Within ML-r2SCAN, Ga1 Pt14 Sb13 Th9 Zr2 (I-42d) is found to have a vibrational Helmholtz energy A_vib at 200 K of -13.2 meV/atom.
Within ML-r²SCAN shifted to the HSE06 gap, Br1 Cs1 F2 (R-3m) is found to have an E_onset (direct absorption, α = 1/μm) of 6.43 eV.
Within ML-r2SCAN, Ca3 Cu6 La10 Y3 Zn6 (Cmmm) is found to have an electrical resistivity times electron MFP of 28.3 ×10⁻¹⁶ Ω m².
Al2 Ba3 Se6 (C2/c) was studied in ML-r²SCAN+rVV10, where its vibrational Helmholtz energy A_vib at 100 K equals 19.9 meV/atom.